About these data: all values are estimated by a machine-learned model of the named method and are neither calculated nor measured. Some random noise has been added.

Entry for the Ta-on-Si substitution and a single Fe interstitial in adjacent positions in the SiGe, ordered as zinc blende (the real alloy is random) lattice (remark: all defects neutral): ML-estimated HSE06 defect-pair binding energy = 2.1 eV.
When one Si atom in place of a host O atom directly beside one Pt atom in an interstitial position in bixbyite Y2O3 is treated with ML-estimated HSE06, the neutral complex binding energy is 5.2 eV.
Checked the ML-estimated HSE06 pair binding energy for BeO containing one C atom in an interstitial position and a single Mo interstitial as nearest neighbours (remark: all defects neutral) and got 5.3 eV.
The ML-estimated r2SCAN prediction for the segregation energy of the Mg_Si substitutional defect at the Ta2Si (CuAl2 type)/Si(001) interface (remark: an idealized interface) is -2.3 eV.
